Estimated by a model fitted to DFT

Crystal & Case & Method & Remark & Result \\
\hline
m-HfO$_2$ & S$_{\mathrm{O}}$–Y$_{\mathrm{Hf}}$ & ML-HSE06 & shallow levels aren't counted & (-1/-2) defect level above the top of the valence band 5.67 eV \\
theta-Al$_2$O$_3$ & Ge$_{\mathrm{Al}}$–Co$_{\mathrm{i}}$ & ML-predicted HSE06 & shallow levels aren't counted & (-1/-2) defect level above the top of the valence band 6.42 eV \\
4H-SiC & V$_{\mathrm{Si}}$–Mn$_{\mathrm{i}}$ & surrogate HSE06 & shallow levels aren't counted & (+2/+1) defect level above the top of the valence band 0.47 eV \\